Estimates from a network trained on simulations for known or invented materials:

ML-DFT-r2SCAN gives dilute-limit Fe incorporation in fcc Cu a solution energy relative to the elemental solute of 0.73 eV.
ML-DFT-r2SCAN predicts that a dilute In solute in Mo (space group Im-3m) has a solution energy relative to the elemental solute of 0.84 eV.